triclinic Li$_{2}$CuGeS$_{4}$ in #1
functional: ML-DFT-r2SCAN
ΔE$_{f}$: -0.8 eV per atom

orthorhombic Th$_{5}$TiO$_{12}$ in #29
functional: ML-DFT-HSE06
ΔE$_{f}$: -3.8 eV per atom

tetragonal Zn$_{5}$Rh$_{4}$Ag in #123
functional: ML-DFT-r2SCAN
ΔE$_{f}$: -0.4 eV per atom

trigonal CuPdO$_{2}$ in #162
functional: ML-DFT-HSE06
ΔE$_{f}$: -0.6 eV per atom

orthorhombic CsW$_{2}$O$_{6}$ in #65
functional: ML-DFT-r2SCAN
ΔE$_{f}$: -2.3 eV per atom

tetragonal Ba$_{2}$Gd$_{2}$Cu$_{6}$Al$_{6}$Br in #139
functional: ML-DFT-r2SCAN
ΔE$_{f}$: -0.5 eV per atom

orthorhombic La$_{3}$SbN in #62
functional: ML-r²SCAN+rVV10
ΔE$_{f}$: -1.3 eV per atom

Ba2PuSiO6 in R-3
functional: ML-DFT-r2SCAN
ΔE$_{f}$: -3.2 eV per atom